Within ML-r2SCAN+rVV10 with HSE06 band edges, a Mg(0001) (P6₃/mmc)/BaTiO₃(110) (P4mm) stack (remark: this method failed a lab check) is found to have an electron injection barrier of 0.0 eV.